Estimated by a model fitted to DFT

Calculations on NiAs-type RhTe(10-11) grown on hexagonal Hf<sub>5</sub>Ge<sub>3</sub>(0001) with ML-estimated r²SCAN+rVV10 yield a work of separation of 3.4 J/m². With ML-estimated r²SCAN+rVV10, we obtain for cubic Si(110) grown on cubic OsSi(110) a work of separation of 3.05 J/m². With ML-estimated r²SCAN+rVV10, we obtain for Fm-3m ZrC(100) on I-42d AgGaS2(101) (remark: this method failed a lab check: work of separation) a work of separation of 1.13 J/m². Calculations on Pm-3m Fe4N(100) on Pbam Ru5Si3(010) with ML-estimated r²SCAN+rVV10 yield a work of separation of 4.76 J/m². Calculations on Cu(001) on TaN(10−11) (ε-TaN structure) with ML-estimated r²SCAN+rVV10 (remark: this method has passed no lab check, and failed one on pairs that react) yield a work of separation of 2.85 J/m². Calculations on hexagonal Hf<sub>2</sub>S(10-12) grown on rhombohedral GeTe(11-20) with ML-estimated r²SCAN+rVV10 (remark: this method failed a lab check: work of separation) yield a work of separation of 2.58 J/m². With ML-estimated r²SCAN+rVV10, we obtain for orthorhombic Ni<sub>3</sub>B(001) grown on CaFe2O4-type SrY<sub>2</sub>O<sub>4</sub>(001) (remark: this method failed a lab check: work of separation) a work of separation of 1.94 J/m². Calculations on cubic ThN(100) grown on cubic YPd<sub>3</sub>(100) with ML-estimated r²SCAN+rVV10 yield a work of separation of 3.17 J/m². Calculations on orthorhombic AuSn<sub>4</sub>(010) grown on tetragonal MgF<sub>2</sub>(100) with ML-estimated r²SCAN+rVV10 (remark: this method failed a lab check: work of separation) yield a work of separation of 0.26 J/m². With ML-estimated r²SCAN+rVV10, we obtain for the Pb(111)–Mo<sub>5</sub>Si<sub>3</sub>(101) interface (remark: this method has passed no lab check, and failed one on pairs that react) a work of separation of 1.9 J/m². Calculations on monoclinic HfS<sub>3</sub>(001) grown on orthorhombic Ge<sub>2</sub>ON<sub>2</sub>(100) with ML-estimated r²SCAN+rVV10 yield a work of separation of 0.38 J/m². With ML-estimated r²SCAN+rVV10, we obtain for monoclinic V<sub>2</sub>O<sub>5</sub>(001) grown on cubic Rb<sub>2</sub>SnCl<sub>6</sub>(111) a work of separation of 0.21 J/m².